S3Cu4Ga2 (space group P-62m, hexagonal) | ML-r2SCAN | solar-weighted absorptance of an optically thick sample: 62.3 %
Mg6Zn8Sn4Pt9 (space group C2/m, monoclinic) | ML-r2SCAN | solar-weighted absorptance of an optically thick sample: 30.4 %
Hf2PrIn (space group P4/mmm) | ML-r2SCAN | solar-weighted absorptance of an optically thick sample: 38.0 %
MoNi2B4 (space group Immm, orthorhombic) | ML-r2SCAN | solar-weighted absorptance of an optically thick sample: 45.0 %
Si6Mo4Ru2W3 (space group P63/mmc, hexagonal) | ML-r2SCAN | solar-weighted absorptance of an optically thick sample: 41.3 %
Mg2SnBi (space group R3m) | ML-r²SCAN+rVV10 | solar-weighted absorptance of an optically thick sample: 51.0 %
BaSbSn3 (space group I4mm, tetragonal) | ML-r2SCAN | solar-weighted absorptance of an optically thick sample: 39.0 %
Zr2Al2Ga (space group C2/m, monoclinic) | ML-r2SCAN | solar-weighted absorptance of an optically thick sample: 46.3 %